{"formula": "C1 Gd7 I12", "sg": "No. 146", "xc": "ML-HSE06", "predicted electronic band gap [eV]": 0.42}
{"formula": "Ir1 O5 Si1 Sr1", "sg": "No. 15", "xc": "ML-r²SCAN", "valence-band hole effective mass [m₀]": 1.39}
{"formula": "a-B47H32N21 (1.898 g/cc)", "xc": "ML-r2SCAN+rVV10", "remark": "a learned potential made the glass", "E_form [eV atom⁻¹]": -0.38}
{"formula": "K6I5Br", "sg": "C2/m", "case": "(100) surface, from the bulk band edges", "xc": "ML-r2SCAN+rVV10", "ionization energy [eV]": 5.87}
{"formula": "Cl6 K1 Mg1 Mo1", "sg": "No. 163", "xc": "ML-HSE06", "predicted electronic band gap [eV]": 3.95}
{"formula": "Zr2TiIr2In3", "sg": "I41md", "xc": "ML-r²SCAN", "shear modulus G [GPa]": 63}
{"formula": "Co1 Ga1 Zr1", "sg": "No. 51", "xc": "ML-r²SCAN", "shear modulus G [GPa]": 69}
{"formula": "SrPdSb", "sg": "P213", "case": "(110) surface", "xc": "ML-r²SCAN", "work function Φ [eV]": 2.85}
{"formula": "BAs", "sg": "F-43m", "case": "interstitial As", "xc": "ML-DD-RSH-CAM", "remark": "further charges may be stable", "(+/0) defect level above the top of the valence band [eV]": 0.46}
{"formula": "PdSc on amorphous HfSiO4", "xc": "ML-r²SCAN", "remark": "a learned potential made the glass; this method failed a lab check", "effective work function (EWF) [eV]": 3.82}
{"formula": "argyrodite-type Ag7TaS6", "sg": "No. 7", "case": "Ca_Ag defect, in the growth that favours it most", "xc": "ML-r2SCAN with HSE06 band edges", "remark": "further charges may be stable", "E_form (EF at midgap) [eV]": 0.65}
{"formula": "MgAl2O4(111)/Re(0001) interface", "xc": "ML-r2SCAN+rVV10", "remark": "this method failed a lab check", "ideal work of separation [J m⁻²]": 2.64}
{"formula": "YMg2", "sg": "Cmcm", "case": "(010) surface", "xc": "ML-r²SCAN", "work function Φ [eV]": 3.30}
{"formula": "Ag1 As1 F6", "sg": "No. 163", "xc": "ML-HSE06", "high-frequency dielectric constant": 2.11}
{"formula": "a-B0.63Al0.3Si0.07O1.155N0.253", "xc": "ML-r²SCAN", "remark": "a learned potential made the glass", "static relative permittivity": 5.17}
{"formula": "Ca1 Ni6 Si4", "sg": "No. 187", "xc": "ML-r²SCAN", "resistivity ρ at 300 K [uOhm cm]": 23.9}
{"formula": "La4N2Se2S", "sg": "C2/m", "xc": "ML-r2SCAN and r2SCAN+rVV10", "ε(0)": 19.2}
{"formula": "O3 Sr1 Zn2", "sg": "No. 164", "xc": "ML-HSE06", "predicted electronic band gap [eV]": 3.14}
{"formula": "amorphous Sb35Si16Te43Se6", "xc": "an ML model of a learned potential", "mass per unit volume [g/cm^3]": 5.16}
{"formula": "Hg2 K1 S4 Tl1", "sg": "No. 121", "xc": "ML-r2SCAN+rVV10", "predicted electronic band gap [eV]": 0.68}
{"formula": "Cr1 Ge1 Ta1", "sg": "No. 189", "xc": "ML-r²SCAN", "ΔEf [eV atom⁻¹]": -0.24}
{"formula": "SrI2 homobilayer (parent space group 166)", "xc": "ML-r2SCAN+rVV10", "remark": "this method failed a lab check", "W_sep [J m⁻²]": 0.180}
{"formula": "a-Sn4As17Sb15S64 (at.%)", "xc": "an ML model of a learned potential", "mass per unit volume [g/cm^3]": 3.41}
{"formula": "ZrS3 monolayer in contact with Au(111)", "xc": "ML-r2SCAN+rVV10", "unrelaxed work of separation W_sep [J m⁻²]": 0.53}